Calculated results with some random noise added

Crystal & Symmetry & System & Method & Remark & Result \\
\hline
SnO & P4/nmm & interstitial Ge in charge state 0, tetragonal & approximate r2SCAN & - & migration barrier (within the (0 0 1) plane) 0.23 eV \\
Al2O3 & C2/m & Ca_Al–V_Al complex carrying total charge -4, θ-phase & approximate r2SCAN & r2SCAN's barrier changed by +0.33 eV from the smaller supercell to the larger, so it may not be converged in the cell's size & long-range migration barrier (along [0 1 0]) 2.9 eV \\
ZnSe & - & 0 state of Sn(i), zinc-blende & approximate r2SCAN & - & kinetic barrier to long-range diffusion (in all three dimensions) 0.11 eV \\
bulk hexagonal BN & - & Cl interstitial in charge state +1 & approximate r2SCAN & The lowest form's or the saddle's largest moves, in the smaller cell and then in HSE06, add up to over 0.8 Å, so HSE06's value is less sure & migration barrier (within the (0 0 1) plane) 0.65 eV \\
SnO2 & P42/mnm & interstitial Ru diffusion, rutile, charge +3, unpaired electrons: 1 & approximate r2SCAN & r2SCAN's barrier changed by -0.32 eV from the smaller supercell to the larger, so it may not be converged in the cell's size; If the spin changes on the way, to 3 unpaired electrons, the barrier in r2SCAN could be as low as 1.95 eV; If the spin changes on the way, to 3 unpaired electrons, the barrier in HSE06 could be as low as 2.03 eV & energy barrier for diffusion (excluding formation) (along [1 -1 0]) 2.28 eV \\
HfO2 & P21/c & Si in interstitial configuration in charge state +4, monoclinic & approximate HSE06 & - & migration barrier (within the (1 0 0) plane) 2.84 eV \\
Ge & - & Sn_Ge–V_Ge complex, q = -1, diamond-cubic, unpaired electrons: 1 & approximate r2SCAN & At the lowest form or the saddle a carrier is only weakly bound, and spreads over much of the supercell; The program warned of excitonic_instability at the lowest form or on the highest hop, so an electronic state may not be the lowest & rate-limiting migration barrier (in all three dimensions) 1.39 eV \\
HfSiO4 & - & Mo_int carrying total charge +2, zircon-type, unpaired electrons: 2 & approximate r2SCAN & - & migration barrier (along [0 0 1]) 1.51 eV \\
rhombohedral LiTaO3 & - & Si(i)^+2 & approximate HSE06 & - & diffusion barrier (in all three dimensions) 2.93 eV \\
zinc-blende ZnTe & - & interstitial Hf carrying total charge +1, unpaired electrons: 3 & approximate r2SCAN & The search reached its limit of time before it had tried every likely hop, so a lower path is likelier than usual; If the spin changes on the way, to 1 unpaired electrons, the barrier in r2SCAN could be as low as 0.99 eV & rate-limiting migration barrier (in all three dimensions) 1.95 eV \\
Y2O3 & - & interstitial Cl in the -1 charge state, bixbyite & approximate r2SCAN & - & kinetic barrier to long-range diffusion (in all three dimensions) 1.7 eV \\